AgPuCl5 (C2/c) by ML-r2SCAN+rVV10 shifted to the HSE06 gap → direct absorption onset at α = 10 μm⁻¹ 2.20 eV
Se₆H₁₂Cl₂O₆P₂Zn₂ (P2₁/c) by ML-r2SCAN+rVV10 shifted to the HSE06 gap → direct absorption onset at α = 10 μm⁻¹ 4.82 eV
CsScPb₂F₈ (P1̄) by ML-r2SCAN shifted to the HSE06 gap → direct absorption onset at α = 10 μm⁻¹ 6.29 eV
CsRbSc₆F₂₀ (Pmma) by ML-r2SCAN shifted to the HSE06 gap → direct absorption onset at α = 10 μm⁻¹ 8.98 eV
Si₁₆H₉SrF₃P₃O₂ (Pc) by ML-r2SCAN+rVV10 shifted to the HSE06 gap → direct absorption onset at α = 10 μm⁻¹ 2.69 eV
BiAgS₂ (Pbam) by ML-r2SCAN+rVV10 shifted to the HSE06 gap → direct absorption onset at α = 10 μm⁻¹ 2.35 eV
KNa₇Ba₂O₇ (P2₁/c) by ML-r2SCAN shifted to the HSE06 gap → direct absorption onset at α = 10 μm⁻¹ 4.39 eV
CsRbYb₂Y₄B₄O₁₆ (P2₁) by ML-r2SCAN shifted to the HSE06 gap → direct absorption onset at α = 10 μm⁻¹ 6.15 eV
MnGeOSe (P4/nmm) by ML-r2SCAN+rVV10 shifted to the HSE06 gap → direct absorption onset at α = 10 μm⁻¹ 2.20 eV
K2BeAsH (R-3c) by ML-r2SCAN shifted to the HSE06 gap → direct absorption onset at α = 10 μm⁻¹ 3.31 eV
LiFe(SO4)2 (P21/c) by ML-r2SCAN+U shifted to the HSE06 gap → direct absorption onset at α = 10 μm⁻¹ 3.93 eV
Ge₁₄H₁₃ClO₄S (P2₁) by ML-r2SCAN+rVV10 shifted to the HSE06 gap → direct absorption onset at α = 10 μm⁻¹ 3.30 eV
Li2CoSnO4 (P1) by ML-r2SCAN+U shifted to the HSE06 gap → direct absorption onset at α = 10 μm⁻¹ 4.78 eV
CaAl₂O₄ (P4₁22) by ML-r2SCAN shifted to the HSE06 gap → direct absorption onset at α = 10 μm⁻¹ 7.44 eV
Ag₂IBr (I4̄2d) by ML-r2SCAN+rVV10 shifted to the HSE06 gap → direct absorption onset at α = 10 μm⁻¹ 3.81 eV
RbCsPdH₂ (I4mm) by ML-r2SCAN shifted to the HSE06 gap → direct absorption onset at α = 10 μm⁻¹ 2.38 eV
orthorhombic perovskite NaZnF₃ by ML-r2SCAN+U shifted to the HSE06 gap → direct absorption onset at α = 10 μm⁻¹ 8.32 eV
TlIn₂I₃ (I4/mmm) by ML-r2SCAN+rVV10 shifted to the HSE06 gap → direct absorption onset at α = 10 μm⁻¹ 2.77 eV
Ni₂HfO₅ (R3̄m) by ML-r2SCAN+U shifted to the HSE06 gap → direct absorption onset at α = 10 μm⁻¹ 2.26 eV
Pr₂TiO₄(CN₂) (P1̄) by ML-r2SCAN shifted to the HSE06 gap → direct absorption onset at α = 10 μm⁻¹ 4.14 eV
LiZnGaCl₆ (P3̄1c) by ML-r2SCAN shifted to the HSE06 gap → direct absorption onset at α = 10 μm⁻¹ 5.83 eV
ScV₃Ga₂B₆O₁₈ (P2₁/c) by ML-r2SCAN+U shifted to the HSE06 gap → direct absorption onset at α = 10 μm⁻¹ 5.41 eV
BaZn(SeO₄)₂ (R3̄) by ML-r2SCAN shifted to the HSE06 gap → direct absorption onset at α = 10 μm⁻¹ 6.48 eV
Cs2ZrTe3 (P21/c) by ML-r2SCAN+rVV10 shifted to the HSE06 gap → direct absorption onset at α = 10 μm⁻¹ 1.50 eV
ZnVMoTe₄ (C2/c) by ML-r2SCAN+U shifted to the HSE06 gap → direct absorption onset at α = 10 μm⁻¹ 1.04 eV
Zn₁₂H₁₄BiBr₅N₂ (P2₁) by ML-r2SCAN+rVV10 shifted to the HSE06 gap → direct absorption onset at α = 10 μm⁻¹ 3.60 eV
Ca16Te8SeS7 (I-4m2) by ML-r2SCAN+rVV10 shifted to the HSE06 gap → direct absorption onset at α = 10 μm⁻¹ 3.69 eV
Fe₂GaO₂(ScO₃) (Pbam) by ML-r2SCAN+U shifted to the HSE06 gap → direct absorption onset at α = 10 μm⁻¹ 4.64 eV
Cs₆Zr₃Ag₆B₂Se₁₄ (C222) by ML-r2SCAN+rVV10 shifted to the HSE06 gap → direct absorption onset at α = 10 μm⁻¹ 3.32 eV
Cu2Al2TeS3 (Cc) by ML-r2SCAN shifted to the HSE06 gap → direct absorption onset at α = 10 μm⁻¹ 3.46 eV
YGaSe₃ (P2₁/m) by ML-r2SCAN shifted to the HSE06 gap+SOC → direct absorption onset at α = 10 μm⁻¹ 3.03 eV
C₂In₈Cl₅Hg₂As (P1̄) by ML-r2SCAN+rVV10 shifted to the HSE06 gap → direct absorption onset at α = 10 μm⁻¹ 1.91 eV